# Values estimated by a neural network for known or invented materials (not first-principles results)

Calculations on a Mn₃Al/ZrO₂ stack with ML-r²SCAN (remark: a learned potential made the glass; this method failed a lab check) yield a Φm,eff of 3.9 eV.
Calculations on Na2Mg2NiH6 in Pnma with ML-r²SCAN yield an effective mass of a hole (m*h) of 1.4 m0.
Calculations on a β-In₀.₅Al₀.₅GaO₃/β-Al₀.₂₅In₀.₂₅Ga₁.₅O₃ heterostructure, strained to β-Ga₂O₃ (−201) with an ML model of a dielectric-dependent hybrid + SOC (remark: this method failed a lab check) yield a VBM of the first layer relative to the second layer of 0.3 eV.
Calculations on a GaP₀.₁₈₇₅As₀.₈₁₂₅/MgSe₀.₈₁₂₅S₀.₁₈₇₅ heterostructure, strained to Sn (001) with ML-HSE06 + SOC (remark: this method failed a lab check) yield a CBM of the second layer relative to the first layer of 0.7 eV.
With ML-r²SCAN, we obtain for SiN:H glass (60 at.% Si, 5 at.% N and 35 at.% H, density 1.900 g/cm³) (remark: a learned potential made the glass) a total dielectric constant (electronic + ionic) of 10.
With ML-HSE06 with spin-orbit coupling where it matters, averaged at 300 K, over all directions, we obtain for HgZn₂Te₃ in P6₃mc a direction-averaged hole mass from HSE06 of 0.5 m0.
With ML-r2SCAN+rVV10, we obtain for TiSi₂ (010) (Cmcm) deposited on hexagonal AlN (0001)A, lattice match 2 (remark: this method failed a lab check) a separation work of 3.5 J m⁻².
Calculations on Hg2SiO4 in Cmc21 with ML-r²SCAN yield an isotropic average of the lattice thermal conductivity tensor at 300 K without isotopic disorder (phonon Boltzmann equation, r2SCAN meta-GGA) of 1.5 W m-1 K-1.
Calculations on the (211) In₂Dy₆S₉O₃ surface in I-43m with ML-r²SCAN yield a γ_surf of 0.8 J m⁻².
With ML-r2SCAN+rVV10, we obtain for O₂ZrF₅ in Cmmm (remark: without LO-TO splitting) a highest optical phonon frequency at Γ of 1849 cm^-1.
Calculations on an amorphous SiO₂/HfO₂ gate stack with 75% Gd–25% Mo oxide dipole layer with ML-r²SCAN (remark: a learned potential made the glass; this method failed a lab check; the HfO2 is largely crystalline) yield a ΔVt of -0.34 V.
Calculations on Th2ZrCo2Bi3Ir in P1 with ML-r²SCAN yield a r2SCAN electronic dielectric constant of 22.
With ML-r2SCAN+rVV10, we obtain for Zr–Hf–Al–O glass (13.2 at.% Zr, 13.2 at.% Hf, 8.3 at.% Al and 65.3 at.% O) (remark: a learned potential made the glass) a Young's modulus (Y) of 146 GPa.
With ML-HSE06, we obtain for a C-on-Sb substitution in indium antimonide (InSb) in F-43m (remark: further charges may be stable) an ε(0/−) − Ev of 0.0 eV.
With ML-r²SCAN, we obtain for the CaGe–ZnSe (001) interface a specific interface energy γi of -1.3 J m⁻².
Calculations on a Cd₀.₃₇₅Zn₀.₆₂₅Se/Zn₀.₂₅Mg₀.₇₅Se₀.₇₅Te₀.₂₅ heterostructure, strained to GaAs (001) with ML-HSE06 + SOC (remark: this method failed a lab check) yield a CBM of the second layer relative to the first layer of 0.7 eV.